Estimates for ideal, clean interfaces

Pm-3m Po(100) on R3m BaTiO3(11-20) | estimated r²SCAN+rVV10 (remark: this method failed a lab check: work of separation) | work of separation 0.5 J/m²
bcc Mo (110)/B1 NaI (100) | estimated r²SCAN+rVV10 (remark: this method failed a lab check: work of separation) | work of separation 0.7 J/m²
Fm-3m ThP(100) on P41212 Ti5Si4(001) | estimated r²SCAN+rVV10 | work of separation 2 J/m²
orthorhombic VB (010)/tetragonal FeGa₃ (001) | estimated r²SCAN+rVV10 (remark: this method failed a lab check: work of separation) | work of separation 4 J/m²
tetragonal W₅Si₃ (110)/half-Heusler LiZnN (110) | estimated r²SCAN+rVV10 (remark: this method failed a lab check: work of separation) | work of separation 2.8 J/m²
1T-PtTe₂ (0001)/rutile IrO₂ (101) | estimated r²SCAN+rVV10 | work of separation 0.9 J/m²
cubic MgPd (110)/orthorhombic TiGe₂ (010) | estimated r²SCAN+rVV10 | work of separation 2 J/m²
spinel ZnRh₂O₄ (110)/cubic ZnGa₂O₄ (110) | estimated r²SCAN+rVV10 | work of separation 4.6 J/m²